Estimates, from a fitted model

Actually the ML-estimated formation energy of Co3F15Na2Zr is -2.8 eV per atom. Actually the ML-estimated total thermal conductivity of CsIn7Se11 is 0.77 W/(m K). Actually the ML-estimated atomic volume of TaRhAs is 15.17 Å³. Actually the ML-estimated total thermal conductivity of NaAgCl0.2N1.8O4 is 4.03 W/(m K). Actually the ML-estimated static dielectric constant of LiBeVS4 (R-3) is 8. Actually the ML-estimated transverse sound velocity v_T of LiO6RuYb2 is 3000 m/s. Actually the ML-estimated Debye temperature of BiPdSe0.92S0.08 is 204 K. Actually the ML-estimated fundamental gap of Ge2.88Si0.12Bi3O10.5 is 3.78 electronvolts. Actually the ML-estimated fundamental gap of Cs2CuNbO4 is 3.13 electronvolts. Actually the ML-estimated high-frequency dielectric constant of CdSe4Sm2 is 7.1. Actually the ML-estimated isotropic shear modulus of Au2Zr3 [P63/mmc] is 46.8 GPa. Actually the ML-estimated fundamental gap of Na3O0.4Te0.6Br is 2.54 electronvolts. Actually the ML-estimated hardness of NH4.6F0.4O (P4/nmm) is 0.81 GPa. Actually the ML-estimated lattice thermal conductivity of SrP0.58Ga1.42 (P4/nmm) is 7.9 W/(m K). Actually the ML-estimated formation energy of Na0.092Co2.07Cu0.828S4 is -0.49 eV per atom. Actually the ML-estimated fundamental gap of KZnBS2.85Se0.15 is 3.49 electronvolts.